ML-DFT (r2SCAN) predicts that triclinic Bi5Ti2Ta15Nb2O54 in No. 1 has a high-frequency dielectric constant ε_∞ of 5.33.
ML-hybrid DFT (HSE06) predicts that cubic Zn4B6Te12S in No. 217 has a high-frequency dielectric constant ε_∞ of 8.3.
ML-hybrid DFT (HSE06) gives rhombohedral Ba3Te2O9 in No. 166 a high-frequency dielectric constant ε_∞ of 3.51.
ML-DFT (r2SCAN) predicts that AgZn2BTe4 in P312 has a high-frequency dielectric constant ε_∞ of 8.9.
ML-hybrid DFT (HSE06) predicts that Gd4Ti3O12 in P-1 has a high-frequency dielectric constant ε_∞ of 4.49.
ML-HSE06, on the structure from r2SCAN+U predicts that rhombohedral Zn3WO6 in No. 146 has a high-frequency dielectric constant ε_∞ of 4.60.
ML-r2SCAN+U and HSE06 predicts that Y7GeW8O32 in P1 has a high-frequency dielectric constant ε_∞ of 4.73.
ML-hybrid DFT (HSE06) predicts that monoclinic Li2CoGeS4 in No. 7 has a high-frequency dielectric constant ε_∞ of 4.66.
ML-DFT (r2SCAN) gives rhombohedral NaAgCl2 in No. 166 an electronic contribution to the dielectric constant from r2SCAN of 3.12.
ML-DFT (r2SCAN) predicts that BaGaTaO5 in C2/c has a high-frequency dielectric constant ε_∞ of 4.00.
ML-hybrid DFT (HSE06) gives cubic Mg4Zn4B12SeSO24 in No. 217 a high-frequency dielectric constant ε_∞ of 3.10.
ML-r2SCAN and HSE06 gives hexagonal CaAgScS3 in No. 174 a high-frequency dielectric constant ε_∞ of 6.50.
ML-r2SCAN+U and HSE06 predicts that cubic Co4SiO8 in No. 216 has a high-frequency dielectric constant ε_∞ of 5.29.
ML-hybrid DFT (HSE06) gives monoclinic Ba3ScInSb4 in No. 9 a high-frequency dielectric constant ε_∞ of 9.5.
ML-hybrid DFT (HSE06) predicts that triclinic Ca7MgSi8N16 in No. 2 has a high-frequency dielectric constant ε_∞ of 4.24.
ML-r2SCAN and r2SCAN+rVV10 predicts that LiAgP2S6 in C2/m has a high-frequency dielectric constant ε_∞ of 5.48.